- cubic ZrK2Rb2Po4 in P23: ML-r²SCAN incompressibility 11.0 GPa
- TiAg5 in P6/mmm, Ag and Ti on each other's sites, charge: 0: ML-r²SCAN formation energy of a pair of neighbouring anti-site defects 0.52 eV
- cubic PaIr3(100)/tetragonal Ba4Sb2O(001) junction: ML-r2SCAN+rVV10 (remark: this method failed a lab check) separation work 2.01 J/m^2
- cubic ordered Mg0.375Zn0.625Pt in Pm-3m: ML-GGA-PBEsol incompressibility 181 GPa
- Ba3Ac2TeO9 in Immm: ML-r²SCAN shear modulus 40.9 GPa
- orthorhombic Ti2FeMgO6 in C222_1, Fe–Mg antisite pair, charge: 0: ML-r2SCAN+U formation energy of a pair of neighbouring anti-site defects -0.09 eV
- orthorhombic Hf2Rb2O5 in Cmce: ML-r2SCAN+rVV10 hole effective mass m_h* 5.4 m_0
- monoclinic Au36Sn9Mg3La3Ca in C2/m: ML-r²SCAN plasma frequency 3.82 eV